Surrogate-model predictions

Task: estimate the ML-estimated HSE06 result for a defect pair of Sr incorporated on the Al sublattice and In incorporated on the Al sublattice in corundum (Al2O3) (remark: shallow levels aren't counted).
Answer: transition level above valence band (+1/0) 0.79 eV

Q: What does estimated HSE06 give for C on B's site next to Ga on N's site in BN [F-43m] (remark: shallow levels aren't counted)?
A: The transition level above valence band (0/-1) is 3.4 eV.

Task: estimate the estimated HSE06 result for a defect pair of O incorporated on the C sublattice and Cl incorporated on the C sublattice in 4H-SiC (remark: shallow levels aren't counted).
Answer: transition level above valence band (+1/0) 2.56 eV

Task: estimate the ML-predicted HSE06 result for a defect pair of the Si vacancy and B incorporated on the Si sublattice in low quartz (SiO2) (remark: shallow levels aren't counted).
Answer: transition level above valence band (-3/-4) 6.03 eV

Task: estimate the ML-predicted HSE06 result for a defect pair of Y incorporated on the Si sublattice and O on the N site in sinoite (Si2N2O) (remark: shallow levels aren't counted).
Answer: transition level above valence band (+1/0) 0.51 eV

Task: estimate the ML-estimated HSE06 result for a defect pair of the Cu interstitial and Ag incorporated on the Hf sublattice in monoclinic HfO2 (remark: shallow levels aren't counted).
Answer: transition level above valence band (+1/0) 0.98 eV

Q: What does ML-estimated HSE06 give for a defect pair of the C interstitial and Te incorporated on the O sublattice in β-Ga2O3 [C2/m, #12] (remark: shallow levels aren't counted)?
A: The transition level above valence band (+1/0) is 3.21 eV.

Task: estimate the estimated HSE06 result for Zn on Al's site next to interstitial Be in wurtzite AlN [P63mc] (remark: shallow levels aren't counted).
Answer: transition level above valence band (+1/-1) 4.53 eV

Q: What does ML-estimated HSE06 give for a defect pair of the N interstitial and substitutional Sn in diamond (C) (remark: shallow levels aren't counted)?
A: The transition level above valence band (0/-1) is 3.13 eV.

Q: What does ML-predicted HSE06 give for a defect pair of the vanadium interstitial and the Cr interstitial in α-BeO (remark: shallow levels aren't counted)?
A: The transition level above valence band (+1/0) is 6.75 eV.

Q: What does ML-HSE06 give for a defect pair of the Co interstitial and Mg incorporated on the Hf sublattice in ordered Hf0.5Zr0.5O2 [Pc, #7] (ordered alloy) (remark: shallow levels aren't counted)?
A: The transition level above valence band (0/-1) is 3.33 eV.

Q: What does surrogate HSE06 give for a defect pair of the Na interstitial and F incorporated on the O sublattice in cubic Y2O3 (remark: shallow levels aren't counted)?
A: The transition level above valence band (0/-1) is 5.62 eV.

Q: What does ML-HSE06 give for a defect pair of As incorporated on the O sublattice and Al incorporated on the Zn sublattice in ZnO (remark: shallow levels aren't counted)?
A: The transition level above valence band (+2/+1) is 0.35 eV.

Q: What does ML-HSE06 give for a defect pair of the Mn interstitial and P incorporated on the S sublattice in 2H-WS2 (remark: shallow levels aren't counted)?
A: The transition level above valence band (+1/0) is 1.14 eV.

Q: What does surrogate HSE06 give for a defect pair of the Ga vacancy and La incorporated on the Ga sublattice in GaAs (remark: shallow levels aren't counted)?
A: The transition level above valence band (-1/-2) is 0.61 eV.